Surrogate-model predictions

The Se_As–Lu_Ga center in gallium(III) arsenide was studied in ML-estimated HSE06, where its E_bind (energy released on pairing) for neutral pair from neutral constituents equals 0.18 eV. The F_i–Re_Zr center in hafnium zirconate (Pc) (ordered alloy) was studied in surrogate HSE06, where its E_bind (energy released on pairing) for neutral pair from neutral constituents equals 2.67 eV. Within surrogate r2SCAN, Cu_i migration in carborundum (P6_3mc) (4H, doubly positive) is found to have a migration barrier of 1.72 eV. Within ML-predicted HSE06, the v_N–Fe_Al center in aluminium nitride is found to have an E_bind (energy released on pairing) for neutral pair from neutral constituents of 2.61 eV.